Surrogate-model predictions

Formula & Symmetry & Case & Method & Result \\
\hline
4H-SiC & P63mc & cobalt interstitial migration, q = +2 & estimated DFT-r2SCAN & migration barrier 2.4 eV \\
HfO2 & Pca21 & interstitial Cr next to interstitial Mn & surrogate DFT-HSE06 & binding energy (positive if they attract) (Cr_i(+3) + Mn_i(+3) → Cr_i–Mn_i(+6)) -1.24 eV \\